ML-r2SCAN+rVV10 predicts that amorphous Sn43Zr30In27 oxide (remark: a learned potential made the glass) has an energy of formation from the elements of -2.35 eV/atom.

ML-r2SCAN+rVV10 predicts that melt-quenched amorphous In0.07Sb0.23Se0.7 (remark: a learned potential made the glass) has an energy of formation from the elements of -0.17 eV/atom.

ML-r2SCAN+rVV10 gives melt-quenched amorphous ScHfOxNy (Sc:Hf = 51:49, O:N = 50:50) (remark: a learned potential made the glass) an energy of formation from the elements of -2.74 eV/atom.

ML-DFT-r2SCAN predicts that a-Fe0.69Zr0.16P0.15 (remark: a learned potential made the glass) has an energy of formation from the elements of -0.20 eV/atom.

ML-r2SCAN+rVV10 predicts that melt-quenched amorphous Si0.52Al0.26Ge0.22O1.87 (remark: a learned potential made the glass) has an energy of formation from the elements of -2.71 eV/atom.

ML-r2SCAN+rVV10 predicts that melt-quenched amorphous Ge–B–C–H (30 at.% Ge, 5 at.% B, 53 at.% C and 12 at.% H, mass density 1.859 g cm⁻³) (remark: a learned potential made the glass) has an energy of formation from the elements of 0.47 eV/atom.

ML-r2SCAN+rVV10 predicts that melt-quenched amorphous In0.36Ge0.31Sb0.16Se0.17 (remark: a learned potential made the glass) has an energy of formation from the elements of -0.10 eV/atom.

ML-r2SCAN+rVV10 predicts that melt-quenched amorphous Zr0.54N0.46 (mass density 2.818 g cm⁻³) (remark: a learned potential made the glass) has an energy of formation from the elements of -1.47 eV/atom.